Approximate values from a learned model for real and hypothetical materials (not calculations):

## Ag₂MgSiTe₄ (#121), Cu at the Mg position
ML-r2SCAN+rVV10 with HSE06 band edges results
remark: further charges may be stable
E(−/0) - E$_{VBM}$: 0.14 eV

## amorphous Te68Al18Hf14 oxide
ML-DFT-r2SCAN results
remark: a learned potential made the glass
DC dielectric constant: 16.1

## Al$_{0.3125}$Ga$_{0.6875}$As$_{0.375}$Sb$_{0.625}$/AlAsSb (Sb content 25%) heterostructure on a (001) InAs substrate
ML-HSE06 + SOC results
remark: this method failed a lab check
valence band offset ΔE$_{v}$ (positive if lower in the second layer): 0.43 eV

## Ni5In2O8 (Immm)
ML-r2SCAN+U results
modulus of rigidity: 81 GPa

## lithium nitridoferrate(II) (No. 2)
ML-DFT-r2SCAN results
remark: without LO-TO splitting
maximum zone-center phonon frequency (no LO-TO splitting): 819 cm^-1

## RbTlCl$_{3}$ (No. 2)
ML-r2SCAN+U+rVV10 and HSE06 results
static relative permittivity: 8.8

## HfBi–zirconia interface
ML-DFT-r2SCAN results
remark: a learned potential made the glass
unrelaxed W$_{sep}$: 1.77 J m-2

## Ca4GeSi (C2/c)
ML-DFT-r2SCAN results
estimated band gap E$_{g}$: 0.00 eV